A fitted model's guesses for materials that may not exist.

Formula & Theory & Remark & Young's modulus E [GPa] \\
\hline
amorphous Se$_{44}$Ti$_{35}$As$_{21}$ & ML-r²SCAN+rVV10 & a learned potential made the glass & 50 \\